Surrogate-model predictions

| formula | symmetry | system | method | result |
|---|---|---|---|---|
| MgO | Fm-3m | P_O-S_O complex | estimated HSE06 | binding energy (positive if they attract) (P_O(-1) + S_O(0) → P_O–S_O(-1)) 0.22 eV |
| monoclinic ZrO2 | - | Mg on Zr's site next to S on O's site | surrogate HSE06 | binding energy with pair and constituents neutral 3.1 eV |
| silicon | - | interstitial Co next to interstitial F | ML-estimated HSE06 | binding energy (positive if they attract) (Co_i(+1) + F_i(-1) → Co_i–F_i(0)) 0.95 eV |
| alpha-quartz SiO2 | - | F at a site normally held by O next to an interstitial Cu atom | surrogate HSE06 | binding energy of the complex formed via F_O(-1) + Cu_i(-1) → F_O–Cu_i(-2) 0.07 eV |
| wurtzite GaN | - | Cd on Ga's site next to Hf on Ga's site | surrogate HSE06 | energy released by the reaction Cd_Ga(0) + Hf_Ga(+1) → Cd_Ga–Hf_Ga(+1) 0.17 eV |
| 4H-SiC | P63mc | Mn interstitial adjacent to the Ti_Si substitutional defect | ML-predicted HSE06 | pair binding energy for a Fermi level at mid-gap 0.79 eV |
| m-HfO2 | - | Na on Hf's site next to interstitial H | estimated HSE06 | neutral complex dissociation energy 5.43 eV |
| bixbyite In2O3 | - | Na_In-Si_In pair | ML-predicted HSE06 | binding energy (positive if they attract) (Na_In(0) + Si_In(+1) → Na_In–Si_In(+1)) 1.1 eV |
| β-Ga2O3 | C2/m | Fe on Ga's site next to Hf on Ga's site | surrogate HSE06 | stabilization energy of the pair in Fe_Ga(0) + Hf_Ga(+1) → Fe_Ga–Hf_Ga(+1) 0.06 eV |
| wurtzite AlN | P63mc | Ni interstitial adjacent to C on the Al sublattice | ML-HSE06 | charge-conserving binding energy for C_Al(-3) + Ni_i(0) → C_Al–Ni_i(-3) 2.65 eV |
| HfZrO4 | Pc | I occupying one O site next to Cr at an interstitial site, an ordered alloy | ML-HSE06 | fixed-charge binding energy for I_O(+1) + Cr_i(+3) → I_O–Cr_i(+4) -0.31 eV |
| α-Al2O3 | - | S on O's site next to Sr on Al's site | ML-estimated HSE06 | binding energy, neutral complex from neutral partners 1.74 eV |
| diamond-cubic Ge | Fd-3m | Te-on-Ge substitution and an interstitial O atom on neighbouring sites | ML-estimated HSE06 | binding energy of the +2 complex 0.11 eV |
| 2H-tungsten(IV) selenide | P6_3/mmc, no. 194 | complex formed by the hydrogen interstitial and the vanadium interstitial | ML-HSE06 | E_bind (H_i^× + vanadium_i^× ⇌ (H_i–vanadium_i)^×, positive = bound) 0.93 eV |
| tetragonal GeO2 | - | one N atom in place of a host O atom and a single Co interstitial on neighbouring sites | ML-HSE06 | binding energy evaluated at mid-gap 1.24 eV |
| bulk hexagonal BN | - | Ca_B substitutional defect adjacent to one La atom in place of a host B atom | ML-estimated HSE06 | association energy for Ca_B(+1) + La_B(0) → Ca_B–La_B(+1) 2.11 eV |